Machine-learning estimates (not calculations):

PdS(110)/GeS(001) heterointerface | ML-r2SCAN+rVV10 with HSE06 band edges | barrier height for holes going from PdS to GeS -0.6 eV
TlSbTe<sub>2</sub>(0001)/Sb<sub>2</sub>Te<sub>2</sub>Se(0001) heterointerface | ML-r2SCAN+rVV10 with HSE06 band edges | barrier height for holes going from TlSbTe<sub>2</sub> to Sb<sub>2</sub>Te<sub>2</sub>Se 0.6 eV